Task: estimate the ML-r²SCAN result for orthorhombic Ca2O3 (Fdd2).
Answer: birefringence 0.075